ML-r²SCAN predicts that a neutral Zn vacancy (V_Zn) in YZn₂ in P6/mmm (zinc-rich environment) has a defect formation energy of 1.55 eV.
ML-r²SCAN predicts that Gd₂IrO₆(120) in P2₁2₁2₁ has an adsorption energy of H by r2SCAN of -1.93 eV.
ML-HSE06 + spin-orbit coupling predicts that AlAs/In0.125Ga0.875As on GaP(001) (remark: this method failed a lab check) has an electron barrier from the first layer into the second of 0.26 eV.
ML-r²SCAN gives ZrAuZn in Cmcm a plasma frequency of 4.17 eV.
ML-r2SCANh predicts that ScBO3 in Ia-3 has an electronic permittivity of 3.47.
ML-r2SCAN+rVV10 with HSE06 band edges predicts that the NaTaO₃(010)–Cu₃Au(111) interface has an electron barrier of 0.69 eV.
ML-r²SCAN predicts that LuV₂O₆(BrO₃) in Pbcm has a mean electron mass of 4.6 m_e.
ML-r²SCAN predicts that RuSbTe(103̄) in P2₁/c (from the bulk band edges) has an ionization energy of 4.93 eV.
ML-RPBE predicts that the (0001) surface of La4N2F in R-3m has an adsorption energy of N by RPBE of -1.38 eV.
ML-r²SCAN predicts that BaAg₂GeS₄(001) in I222 (from the bulk band edges) has an ionization energy of 4.82 eV.
ML-r²SCAN gives Li₉Sc₆BiO₁₅ in P2₁ (remark: without LO-TO splitting) a top optical phonon of 676 cm-1.
ML-r2SCAN+rVV10 gives Ce₈Si₈SnPb₃S₃₂ in Cc a hole mass of 35 m_e.
ML-r²SCAN predicts that AlSb(110) contacted by NiB has an interface energy of 0.60 J/m².
ML-r²SCAN gives Ca₆SeS₅ in P2₁2₁2₁ (at T = 300 K) an isotopically pure lattice thermal conductivity of 6.5 W/(m K).
an ML model of a dielectric-dependent hybrid + spin-orbit coupling predicts that the SrZrₓSn₁₋ₓO₃ (x = 0.75)/KTaₓNb₁₋ₓO₃ (x = 0.25) heterojunction, pseudomorphic on LaGaO₃(001) (remark: this method failed a lab check) has an electron barrier from the first layer into the second of -2.96 eV.
ML-r2SCAN+rVV10 with HSE06 band edges predicts that a Fm3̄m Au(111) contact to C2/m AlWO₄(201̄) (remark: this method failed a lab check) has an electron barrier of 0.33 eV.